Estimated by a model fitted to DFT

We ran ML-HSE06 on the first-neighbour pair formed by substitutional Nb on the Hf site and the As_Hf substitutional defect in polar orthorhombic HfO2 and found that its binding energy of the complex formed via As_Hf(-3) + Nb_Hf(-2) → As_Hf–Nb_Hf(-5) is -0.21 eV.